We used a machine-learned model to estimate what the named method would give for every value below; these are not calculations or measurements. Some random noise has been added.

The estimated r²SCAN value of the interface segregation energy (referenced to the dopant inside the semiconductor, negative if the best interface site attracts it) for one C atom in place of a host Si atom at the interface of HfRh₃ on silicon (111) (remark: an idealized interface) is -0.4 eV.
Modelling a layer of indium (101) on a substrate of lithium niobate (11-20) (lithium niobate structure) with 1.3e15 H atoms per square centimetre sandwiched between them (remark: not checked against measurements) with estimated r²SCAN, one finds that the work of separation is 0.0 J m⁻².
We report the estimated r2SCAN+rVV10 relaxed work of separation (cost per unit area of detaching the film, with the impurity on the more favourable face) for the rhenium (0001)/Ta-ended ditantalum boride (001) (CuAl2 structure) boundary decorated with C at a dose of 7.0e14 cm^-2 (remark: this method has passed no lab check, and failed one on pairs that react) as 5.0 J m⁻².
Using estimated HSE06, we find that the association energy (positive means attraction) for neutral pair from neutral constituents for Na on Ge's site next to interstitial Al in zinc-blende SiGe (F-43m, an ordered alloy) is about 4.70 eV.
In estimated HSE06, the complex binding energy (neutral defects, positive means attraction) associated with a Sr dopant on a Ge site paired with a C interstitial in zinc-blende SiGe (an ordered alloy) is 1.75 eV.
The short answer is that the estimated HSE06 interstitial detachment energy (cost of moving the added interstitial far from the cluster, all species neutral) for Ge containing an extra O atom between lattice sites attached to a vacant site bordered by three Te in substitutional positions is 0.2 eV.
The estimated r2SCAN+rVV10 film-substrate work of separation (including relaxation, with the impurity remaining on the surface where it is more stable) for tantalum monoboride (111) (CrB structure) covered first with S at 0.14 monolayer coverage and then with zinc (0001) (remark: this method has passed no lab check, and failed one on pairs that react) is 1.72 J m⁻².
For the binding energy (isolated defects minus complex) for neutral pair from neutral constituents for the hydrogen–gold complex (Hᵢ–Au_Si) in zinc-blende SiGe (F4̄3m, ordered mixed crystal), the estimated HSE06 value is about 1.7 eV.
The binding energy (positive if they attract) (between neutral defects) that estimated HSE06 assigns to a carbon–hydrogen defect pair (C$_{\mathrm{i}}$–H$_{\mathrm{S}}$) in 2H-WS$_{2}$ (P6$_{3}$/mmc, #194) is 3.1 eV.
As for substitutional cadmium next to an interstitial iron atom in Si, the association energy (energy cost of separating the pair) for neutral pair from neutral constituents with estimated HSE06 comes out at 1.71 eV.
